Rough figures, taken from calculations and perturbed at random

zinc-blende GaAs, Se_As substitutional defect and the C-on-As substitution on neighbouring sites by approximate HSE06 => binding energy, neutral complex from neutral partners 1.36 eV
4H-SiC, substitutional C on the Si site and one F atom in place of a host C atom side by side by approximate HSE06 => energy released by the reaction C_Si(0) + F_C(0) → C_Si–F_C(0) 2.01 eV
Si3N4 [P63/m], migration of interstitial K, β-phase, charge +1 by approximate HSE06 => long-range migration barrier (along [0 0 1]) 0.27 eV
baddeleyite-type HfO2, single Cu interstitial as a nearest neighbour of one C atom in place of a host O atom by approximate HSE06 (remark: the host may rearrange around C_O–Cu_i(+4); a level of C_O–Cu_i may be missing) => ε(+4/0) referenced to the valence band edge 2.75 eV
MoS2 [P63/mmc], F migration by the interstitial mechanism, bulk 2H, charge -1 by approximate HSE06 (remark: r2SCAN's barrier changed by -0.11 eV from the smaller supercell to the larger, so it may not be converged in the cell's size) => migration barrier (within the (0 0 1) plane) 0.97 eV
Ge-I, In on Ge's site next to N on Ge's site by approximate HSE06 => binding energy (positive if they attract) (In_Ge(-1) + N_Ge(+1) → In_Ge–N_Ge(0)) 1.46 eV
low quartz (SiO2), Mg on Si's site next to interstitial F by approximate HSE06 (remark: Mg_Si–F_i can rearrange into a lower defect; F_i can rearrange into a lower defect) => binding energy with the Fermi level at mid-gap -0.6 eV
hexagonal GaN, nearest-neighbour configuration of substitutional Mn on the Ga site and Mg occupying one Ga site by approximate HSE06 => defect-pair binding energy for Mg_Ga(-1) + Mn_Ga(-1) → Mg_Ga–Mn_Ga(-2) -0.62 eV